Crystal; Space group; Case; Method; Result
AlNbPt(10-12) surface; No. 194; -; an ML model of the study of adsorption in HSE06+D4 (starting from r2SCAN's structures); HSE06-D4 adsorption energy of OH -1.7 eV
AlAuSe2(110) surface; No. 122; -; an ML model of the study of adsorption in HSE06 (starting from r2SCAN's structures); O adsorption energy (HSE06) 1.1 eV
LuRhAg; Cmcm; (010) surface; ML-RPBE; RPBE-calculated hydrogen adsorption energy ΔE_H* 0.1 eV
CuPdRu(01-18) surface; No. 166; -; ML-RPBE; RPBE-calculated carbon adsorption energy ΔE_C* 2.1 eV
Ni3Si2Y(11-3) surface; No. 12; -; ML-r2SCAN meta-GGA; adsorption energy E_ads of S at the r2SCAN level -2.3 eV
La4O27ScY13(001) surface; No. 9; -; an ML model of the study of adsorption in HSE06 (starting from r2SCAN's structures); ΔE_ads(OH) at the HSE06 level 0.6 eV
AlN6W3(0001) surface; No. 193; -; ML-RPBE; RPBE-calculated hydrogen adsorption energy ΔE_H* -1.1 eV
Ni13C2; P-1; (-112) surface; ML-RPBE; RPBE-calculated sulfur adsorption energy ΔE_S* -1.8 eV
Ni24V5(100) surface; No. 217; -; an ML model of the study of adsorption in HSE06+D4 (starting from r2SCAN+rVV10's structures); O adsorption energy (HSE06+D4) -1.3 eV
Ba3NiO5(110) surface; No. 140; -; ML-BEEF-vdW, on RPBE's structures; adsorption energy ΔE_O calculated with the BEEF-vdW functional 1.9 eV
Al6Sn5(015) surface; No. 71; -; ML-r2SCAN meta-GGA; adsorption energy E_ads of Cl at the r2SCAN level -1.4 eV
B3Fe7(10-12) surface; No. 186; -; ML-BEEF-vdW, on RPBE's structures; adsorption energy ΔE_O calculated with the BEEF-vdW functional -1.1 eV
N6Ra3U2(101) surface; No. 139; -; an ML model of the study of adsorption in HSE06 (starting from r2SCAN's structures); H adsorption energy (HSE06) -1.0 eV
Au17In36Pd(100) surface; No. 123; -; ML-BEEF-vdW, on RPBE's structures; adsorption energy ΔE_N calculated with the BEEF-vdW functional 1.5 eV
Pt4W3(10-1) surface; No. 10; -; ML-r2SCAN meta-GGA; r2SCAN Ead(CO) -2.0 eV
Ag12Pt2TiZn21(001) surface; No. 47; -; ML-BEEF-vdW, on RPBE's structures; adsorption energy ΔE_H calculated with the BEEF-vdW functional 0.2 eV
GeV(111) surface; No. 63; -; ML-r2SCAN meta-GGA; adsorption energy E_ads of O at the r2SCAN level -1.0 eV
Al9Sc2Y(20-21) surface; No. 194; -; ML-RPBE; RPBE-calculated hydrogen adsorption energy ΔE_H* -0.4 eV
GeIr(011) surface; No. 62; -; ML-RPBE; RPBE adsorption energy of CO -1.4 eV
CaNb2O6; Pbam; (010) surface; an ML model of the study of adsorption in HSE06+D4 (starting from r2SCAN's structures); H adsorption energy (HSE06+D4) 0.7 eV
Mo5W(010) surface; No. 65; -; ML-RPBE; RPBE-calculated hydrogen adsorption energy ΔE_H* -0.7 eV
Ti4Ta2Al3N3; C2/c; (110) surface; ML-r2SCAN meta-GGA; adsorption energy E_ads of H at the r2SCAN level -1.0 eV
Fe2ZnGa3; Cm; (11-2) surface; ML-r2SCAN meta-GGA; r2SCAN Ead(NH3) -0.8 eV
KPtSb2(010) surface; No. 63; -; an ML model of the study of adsorption in HSE06 (starting from r2SCAN's structures); H adsorption energy (HSE06) 0.2 eV
Ag32BiHf7N6Sc3(0001) surface; No. 164; -; ML-RPBE; RPBE-calculated chlorine adsorption energy ΔE_Cl* -0.5 eV
Ac3Al4V4(011) surface; No. 71; -; ML-r2SCAN meta-GGA; adsorption energy E_ads of N at the r2SCAN level -2.3 eV
CoCrGaV(110) surface; No. 216; -; an ML model of the study of adsorption in HSE06 (starting from r2SCAN's structures); H adsorption energy (HSE06) -1.0 eV
Mg8PdAg12CuAs12; Pm-3m; (110) surface; ML-RPBE; RPBE-calculated hydrogen adsorption energy ΔE_H* -0.2 eV
Al3Ba3Si2(10-11) surface; No. 194; -; an ML model of the study of adsorption in HSE06 (starting from r2SCAN's structures); F adsorption energy (HSE06) -2.6 eV
Ho2GaSe; Pmmn; (010) surface; ML-RPBE; RPBE-calculated nitrogen adsorption energy ΔE_N* -0.8 eV
Cu2Mn3O8; P63mc; (10-10) surface; ML-r2SCAN meta-GGA; adsorption energy E_ads of F at the r2SCAN level 0.5 eV
As3ScW(10-1) surface; No. 11; -; ML-RPBE; RPBE-calculated hydrogen adsorption energy ΔE_H* 0.1 eV